formula	symmetry	functional	remark	result
a-Si–Pb–Sc–O (27.5 at.% Si, 5.7 at.% Pb, 2.5 at.% Sc and 64.3 at.% O)	-	ML-r²SCAN+rVV10	a learned potential made the glass	mass density ρm 3.32 g/cc
rhombohedral YScS4H2	R-3m, rhombohedral	an ML model of an optimally tuned hybrid with spin-orbit coupling	-	predicted band gap 3.44 eV